Predictions of a model fitted to DFT for materials that may not exist:

ML-r2SCAN predicts that orthorhombic Ba4AlSn3 (Pmm2) has a formation energy per atom of -0.68 eV atom⁻¹.

ML-r2SCAN gives hexagonal Na2NbH6 (P-62m) a formation energy per atom of -0.23 eV atom⁻¹.

ML-r2SCAN+rVV10 gives orthorhombic Ag3PtSbTe4 (Pca2_1) a formation energy per atom of -0.10 eV atom⁻¹.

ML-r2SCAN predicts that rhombohedral NiZrO3 (R-3) has a formation energy per atom of -2.64 eV atom⁻¹.

ML-r2SCAN+rVV10 gives monoclinic RbSrPS4 (P2_1/m) a formation energy per atom of -1.38 eV atom⁻¹.

ML-vdW-DF-cx predicts that rhombohedral BiSbTe4 (R3c) has a formation energy per atom of -0.08 eV atom⁻¹.

ML-r2SCAN gives monoclinic Sr4MnSn5O16 (C2/m) a formation energy per atom of -2.33 eV atom⁻¹.

ML-r2SCAN gives Ta5Ti3Zn3C3 (P21/m) a formation energy per atom of -0.53 eV atom⁻¹.